Estimates, from a fitted model

# ML-estimated band gap E_g [electron volts]; ML-estimated highest zone-center phonon frequency [meV]
Sr5Mn6O17 = 2.25, 79.0
rubidium nickel nitride Rb2NiN2 = 1.15, 136
FeBi(SO3)3 = 2.61, 141
NaGaSe2 = 2.93, 32.5
LiSc0.77In0.23Te2 = 1.04, 37.9
Zn11In3Si2As4P9 = 1.43, 54.4
K2Sn(GaS3)2 = 2.63, 51.9
silver terbium selenide AgTbSe2 = 1.69, 23.3
TlSb0.5La0.5S2 = 1.81, 35.6
magnesium aluminum sulfide Mg2Al2S5 = 4.38, 67.9
Y0.98Eu0.02PO4 = 8.52, 132
Ge3H2O7 = 5.01, 254
Rb2CuGeS4 = 2.41, 54.0
tin titanium oxide Sn0.96Ti0.04O2 = 3.90, 98.1
calcium strontium antimonide Ca2.5Sr0.5Sb2 = 1.44, 25.0
MnZn(CN2)2 = 3.61, 243